# Estimates from a network trained on simulations for known or invented materials

We ran ML-r2SCAN on the (010) surface of FePdP6 (C2/m) and found that its surface energy is 1.21 J/m2.

We ran ML-r2SCAN on Cu2MnAl (100) (Fm-3m) and found that its surface energy is 1.90 J/m2.

When K8Rh3O8 (10-1) (C2/m) is calculated with ML-r2SCAN, the surface energy is 0.34 J/m2.

When SmMgP (0001) (P63/mmc) is calculated with ML-r2SCAN, the surface energy is 1.00 J/m2.

We ran ML-r2SCAN on Ta11Pd2C13S3 (111) (P4mm) and found that its surface energy is 1.51 J/m2.

We ran ML-r2SCAN on GdRhGa5 (102) (P4/mmm) and found that its surface energy is 1.23 J/m2.

We ran ML-r2SCAN on MoRhZn6 (331) (Fm-3m) and found that its surface energy is 1.65 J/m2.

When the (100) surface of NbNi6Al (Fm-3m) is calculated with ML-r2SCAN, the surface energy is 2.65 J/m2.

We ran ML-r2SCAN on Ti4Pt2InC2 (0001) (P63/mmc) and found that its surface energy is 1.09 J/m2.

When Ca2MnRhGe2 (010) (Ibam) is calculated with ML-r2SCAN, the surface energy is 0.59 J/m2.

When RaGeN2 (100) (P21/c) is calculated with ML-r2SCAN, the surface energy is 0.47 J/m2.

When CsYS2 (10-14) (R-3m) is calculated with ML-r2SCAN+rVV10, the surface energy is 0.47 J/m2.